Surrogate-model predictions

Task: estimate the ML-predicted r2SCAN+rVV10 result for the TiGa$_{3}$(101) (I4/mmm)/SiO$_{2}$(10-10) (P3$_{2}$21) interface (remark: this method failed a lab check: work of separation).
Answer: separation work 2.6 J/m²

Task: estimate the ML-predicted r2SCAN+rVV10 result for Pbcn FeAl3Si2(001) on Im-3m Ta(100).
Answer: separation work 4.1 J/m²

Q: What does ML-predicted r2SCAN+rVV10 give for the FeRh(110) (Pm-3m)/Mo$_{3}$B$_{2}$(201) (P4/mbm) interface?
A: The separation work is 4.7 J/m².

Q: What does ML-predicted r2SCAN+rVV10 give for the Cr$_{3}$C$_{2}$(001) (Pnma)/LaRh$_{2}$(100) (Fd-3m) interface?
A: The separation work is 3.9 J/m².

Q: What does ML-predicted r2SCAN+rVV10 give for the Rh$_{2}$P(111) (Fm-3m)/Tc(10-10) (P6$_{3}$/mmc) interface?
A: The separation work is 3.5 J/m².

Q: What does ML-predicted r2SCAN+rVV10 give for the LaCu$_{2}$(0001) (P6/mmm)/RuO$_{2}$(100) (P4$_{2}$/mnm) interface?
A: The separation work is 4.2 J/m².

Q: What does ML-predicted r2SCAN+rVV10 give for the NdCd(100) (Pm-3m)/SiGe(110) (F-43m) interface (remark: this method failed a lab check: work of separation)?
A: The separation work is 2.8 J/m².

Q: What does ML-predicted r2SCAN+rVV10 give for the ZrTe(11-20) (P-6m2)/SrTiO$_{3}$(100) (Pm-3m) interface (remark: this method failed a lab check: work of separation)?
A: The separation work is 1.7 J/m².

Task: estimate the ML-predicted r2SCAN+rVV10 result for the Co$_{2}$FeGa(111) (Fm-3m)/Nb$_{2}$AlC(0001) (P6$_{3}$/mmc) interface.
Answer: separation work 5.2 J/m²

Task: estimate the ML-predicted r2SCAN+rVV10 result for the YbIn(110) (Pm-3m)/PrCd(111) (Pm-3m) interface.
Answer: separation work 1.8 J/m²

Task: estimate the ML-predicted r2SCAN+rVV10 result for Im-3m Nb(110) on Pmc21 ScAlN2(010) [wurtzite (10-10)] (remark: this method failed a lab check: work of separation).
Answer: separation work 2.5 J/m²

Task: estimate the ML-predicted r2SCAN+rVV10 result for the Ru(0001) (P6$_{3}$/mmc)/Sr$_{2}$NBr(10-14) (R-3m) interface (remark: this method failed a lab check: work of separation).
Answer: separation work 1.3 J/m²

Q: What does ML-predicted r2SCAN+rVV10 give for the SrH$_{2}$(100) (Pnma)/Si(110) (Fd-3m) interface?
A: The separation work is 1.7 J/m².

Q: What does ML-predicted r2SCAN+rVV10 give for the TiS$_{3}$(001) (P2$_{1}$/m)/BaF$_{2}$(110) (Fm-3m) interface?
A: The separation work is 0.3 J/m².

Task: estimate the ML-predicted r2SCAN+rVV10 result for Pmmn CuTe(001) on Fm-3m PbF2(110) (remark: this method failed a lab check: work of separation).
Answer: separation work 0.2 J/m²

Task: estimate the ML-predicted r2SCAN+rVV10 result for I4/m Nb21S8(100) on P63/mmc WSe2(0001) (remark: this method failed a lab check: work of separation).
Answer: separation work 0.9 J/m²

Q: What does ML-predicted r2SCAN+rVV10 give for the Mg$_{2}$NF(001) (I4$_{1}$/amd)/IrP$_{3}$(100) (Im-3) interface?
A: The separation work is 1.6 J/m².

Task: estimate the ML-predicted r2SCAN+rVV10 result for the CoSi$_{2}$(111) (Fm-3m)/Cr$_{2}$AlC(0001) (P6$_{3}$/mmc) interface.
Answer: separation work 4.5 J/m²

Q: What does ML-predicted r2SCAN+rVV10 give for I4/mmm In(001) on I-42d CuBS2(101) (remark: this method failed a lab check: work of separation)?
A: The separation work is 1.1 J/m².

Q: What does ML-predicted r2SCAN+rVV10 give for the Mo(111) (Im-3m)/Ti$_{6}$O(0001) (P-31c) interface?
A: The separation work is 4.8 J/m².

Task: estimate the ML-predicted r2SCAN+rVV10 result for K(110) on Si-ended Ti3SiC2(0001) (312 MAX structure) (remark: this method has passed no lab check, and failed one on pairs that react).
Answer: ideal work of separation (W$_{sep}$) 1.2 J/m²

Task: estimate the ML-predicted r2SCAN+rVV10 result for the MgB$_{2}$(10-11) (P6/mmm)/YNiSb(100) (F-43m) interface (remark: this method failed a lab check: work of separation).
Answer: separation work 2.1 J/m²

Task: estimate the ML-predicted r2SCAN+rVV10 result for the CoSb$_{3}$(110) (Im-3)/CrSi$_{2}$(10-10) (P6$_{2}$22) interface.
Answer: separation work 2.7 J/m²

Task: estimate the ML-predicted r2SCAN+rVV10 result for the LiPb(10-11) (R-3m)/Co$_{2}$Si(100) (Pnma) interface.
Answer: separation work 2.7 J/m²